Task: estimate the ML-r²SCAN result for Al7Ca3Pt4Sn3Y2Zn5 (space group No. 115).
Answer: reflectivity at 633 nm 52 %

Task: estimate the ML-r2SCAN+rVV10 result for a Pt (111) [Fm-3m]/W (110) [Im-3m] stack, lattice match 2.
Answer: CPD 0.8 eV

Task: estimate the ML-r²SCAN result for Nb5Ga2Al15 (space group Cmmm).
Answer: imaginary part of the dielectric constant due to interband transitions at 0.75 eV 20

Q: What does ML-r2SCAN+rVV10 give for I3MnRb (space group No. 62)?
A: The single-crystal elastic constant C33 is 29 GPa.

Task: estimate the ML-r²SCAN result for Nb2CoZn (space group P4/mmm).
Answer: lowest volume plasmon energy E_p 17 eV

Task: estimate the ML-r²SCAN result for O3Au2In3 (space group P-62m).
Answer: bandgap calculated with spin–orbit coupling (SOC) 0.0 eV

Task: estimate the ML-r2SCAN+rVV10 result for amorphous SiN0.923 (ρ = 2.308 g/cm³) (remark: a learned potential made the glass).
Answer: bond length (mean) 1.87 angstrom

Task: estimate the ML-r²SCAN result for As4Ni3O2PdY (space group No. 12).
Answer: formation enthalpy with spin-orbit coupling -1.0 eV/atom

Task: estimate the ML-r²SCAN result for CaNiAgZn (space group R3m).
Answer: imaginary relative permittivity (2nk) at 633 nm 11

Q: What does ML-r²SCAN give for ordered Mg0.2Zn0.8S (space group No. 156)?
A: The longitudinal piezoelectric e constant maximised over direction is 0.3 C/m2.

Task: estimate the ML-r²SCAN result for Ga3Ge18Mn3Si6Y7 (space group No. 115).
Answer: modulus of the electron spin polarization P(E_F) 1 %

Task: estimate the ML-r2SCAN+rVV10 with HSE06 band edges result for a neodymium-on-zinc substitution in InTe3YZn (space group No. 63) (in the growth that favours it most) (remark: further charges may be stable).
Answer: E_form at the VBM (q = -1) 3.5 eV

Q: What does ML-r²SCAN give for CaRu3Ge7 (space group R-3c)?
A: The free-carrier plasma energy without interband screening is 2.0 eV.

Task: estimate the ML-r²SCAN result for Ga4Pd9Re3Zn(110) (space group No. 229).
Answer: isotropic surface stress f (tensile positive) 2.3 N/m

Q: What does ML-r2SCAN+rVV10 give for H4La2O2P8Sn (space group No. 2)?
A: The density is 3.5 g/cc.

Task: estimate the ML-r2SCAN+rVV10 with HSE06 band edges result for a zirconium-on-lanthanum substitution in AgCaLaTe3 (space group No. 11) (remark: further charges may be stable).
Answer: (0/+) charge transition level below the CBM 0.2 eV